crystal	symmetry	method	remark	result
La4GeSeS2	P2/m	ML-r2SCAN+rVV10	-	plasma frequency 3.53 eV
a-GaZnInSiOx (Ga:Zn:In:Si = 45:21:18:16)	-	ML-r2SCAN+rVV10	a learned potential made the glass	formation energy -2.07 eV/atom
Ag host with H solute at T = 550 K	-	ML-r2SCAN	-	free energy of segregation to grain boundaries 0.00 eV
ScMg on an a-Al2O3 substrate	-	ML-r2SCAN	a learned potential made the glass	unrelaxed work of separation 2.74 J/m²